Machine-learning estimates, not calculations

Crystal & Method & Remark & Work of separation [J/m²] \\
\hline
cubic Xe(110) grown on orthorhombic OsAs₂(101) & ML-predicted r2SCAN+rVV10 & - & 0.3 \\
Cu(111) on WO3(−101) (monoclinic tungsten trioxide structure) & ML-predicted r2SCAN+rVV10 & this method failed a lab check: a work of adhesion's change between two substrates & 0.8 \\
cubic LiGa(111) grown on tetragonal CuPN₂(110) & ML-predicted r2SCAN+rVV10 & this method failed a lab check: work of separation & 1.9 \\
tetragonal Sm₂O₂Te(101) grown on tetragonal HfSiO₄(100) & ML-predicted r2SCAN+rVV10 & - & 1.1 \\